Crystal & Method & Remark & Result \\
\hline
In0.5Ga0.5As/In0.25Ga0.75As0.25Sb0.75 on MgSe(110) & ML-HSE06 + spin-orbit coupling & this method failed a lab check & conduction band discontinuity ΔE$_{c}$ (positive if higher in In$_{0.25}$Ga$_{0.75}$As$_{0.25}$Sb$_{0.75}$) 0.57 eV \\
SiGe (68.75% Ge)/SiGe (12.5% Ge) heterojunction, (001) orientation, at the in-plane lattice constant of Si$_{0.25}$Ge$_{0.75}$ & ML-HSE06 + spin-orbit coupling & this method failed a lab check & conduction band discontinuity ΔE$_{c}$ (positive if higher in Si$_{0.875}$Ge$_{0.125}$) -0.54 eV \\